Sr2LaTlIn2Ag3 (space group P3m1), interchange of one In atom and one Tl atom, charge: 0
functional: ML-r2SCAN
swap energy ΔE_swap for two nearby atoms: -0.06 eV

Pd2In2Sn (space group P-3m1)
functional: ML-r2SCAN
modulus of elasticity in shear: 38.9 GPa

Pa2Tl4F (space group R-3m), neutral Tl vacancy, Tl-rich
functional: ML-r2SCAN
formation enthalpy: 0.76 eV

glassy Si0.7Al0.19Sr0.11O1.01N0.52
functional: ML-r2SCAN
remark: a learned potential made the glass
predicted band gap E_g including band-tail states: 3.57 eV